Machine-learning estimates, not calculations

film of TaAs₂(201̄) on Na₃AgO₂(011) by ML-predicted r2SCAN+rVV10 (remark: this method failed a lab check: work of separation) -> W_sep 1.29 J/m^2
film of Nb₃Au(100) on YMg(110) by ML-predicted r2SCAN+rVV10 -> W_sep 2.87 J/m^2
P63/mmc Ti(10-10) on Pnma Cr3C(011) by ML-predicted r2SCAN+rVV10 -> W_sep 5.18 J/m^2
Fd-3m LuRh2(110) on R-3 Mo3Te4(01-12) by ML-predicted r2SCAN+rVV10 -> W_sep 1.87 J/m^2
film of Pd(100) on CaHI(001) by ML-predicted r2SCAN+rVV10 (remark: this method failed a lab check: work of separation) -> W_sep 0.83 J/m^2
film of Th(100) on WC(101̄0) by ML-predicted r2SCAN+rVV10 -> W_sep 3.95 J/m^2
Pt(001) on B-ended MgB₂(101̄4) (aluminium diboride structure) by ML-predicted r2SCAN+rVV10 (remark: this method has passed no lab check, and failed one on pairs that react) -> W_sep 4.3 J/m^2
Ccce AuSn4(010) on C2/c SnNb2O6(001) by ML-predicted r2SCAN+rVV10 (remark: this method failed a lab check: work of separation) -> W_sep 0.44 J/m^2
film of V₃Sn(110) on RuAl(110) by ML-predicted r2SCAN+rVV10 -> W_sep 5.11 J/m^2
film of TiAl(110) on La₂Si₂O₇(001) by ML-predicted r2SCAN+rVV10 (remark: this method failed a lab check: work of separation) -> W_sep 1.32 J/m^2
I4/mcm Pt3Ge(211) on P6/mmm YbSi2(10-11) by ML-predicted r2SCAN+rVV10 -> W_sep 3.18 J/m^2
film of Hf₃Al₃C₅(0001) on MnF₂(101) by ML-predicted r2SCAN+rVV10 (remark: this method failed a lab check: work of separation) -> W_sep 2.32 J/m^2
film of NbTe₂(201̄) on SnO(001) by ML-predicted r2SCAN+rVV10 (remark: this method failed a lab check: work of separation) -> W_sep 0.29 J/m^2
film of NbSe₂(0001) on AlSb(111)B by ML-predicted r2SCAN+rVV10 (remark: this method failed a lab check: work of separation) -> W_sep 0.5 J/m^2
film of LaYO₃(001) on Tl₂O(0001) by ML-predicted r2SCAN+rVV10 -> W_sep 0.55 J/m^2
P63/mmc Os(10-11) on P63/mmc ZrNi3(10-10) by ML-predicted r2SCAN+rVV10 -> W_sep 5.43 J/m^2